Neural-network predictions for known or invented materials (not calculations).

When GaTaO₄ (space group I4̄) is calculated with ML-r2SCAN+rVV10, the universal anisotropy index A^U is 4.9. We ran ML-r²SCAN on LaYZn₂Ge (space group Cmmm) and found that its universal anisotropy index A^U is 0.284. We ran ML-r²SCAN on Sc₄HfW₃ (space group Pmmm) and found that its universal anisotropy index A^U is 0.39. When ordered Mg₀.₅Hg₀.₅Te (space group Pmn2₁) is calculated with ML-r2SCAN+rVV10, the universal anisotropy index A^U is 0.64.